ML estimates (not simulated directly).

When Rb6Li3TaSb2O12 (space group P-1, #2) is calculated with ML-HSE06, the electronic permittivity is 2.98.
When an Yb2Te2S2O13(1-12) slab (space group P-1, #2) is calculated with ML-RPBE, the adsorption energy of H by RPBE is -0.37 eV.
We ran ML-r²SCAN on a Ca3Sc4O9(0001) slab (space group R3, #146) (from the bulk band edges) and found that its ionization energy is 3.12 eV.
When an Al2AmSi2O8(0001) slab (space group P-3c1, #165) (from the bulk band edges) is calculated with ML-r²SCAN, the ionization energy is 3.10 eV.
When the TiN (001)–Ta2O5 (111) interface is calculated with ML-r²SCAN+rVV10 with HSE06 band edges, the electron barrier is 0.61 eV.
We ran ML-r²SCAN on the Be–Pr antisite pair in melilite-type Pr2Be2GeO7 (charge: 0) and found that its energy to exchange two nearby atoms is 4.56 eV.
We ran ML-r²SCAN on TaCu2Al4 (space group P2_1/m, #11) and found that its plasma frequency is 3.50 eV.
When a neutral B vacancy (V(B)) in InNbB2O6 (space group Pmn2_1, #31) (B-rich) is calculated with ML-r²SCAN, the formation energy is 7.54 eV.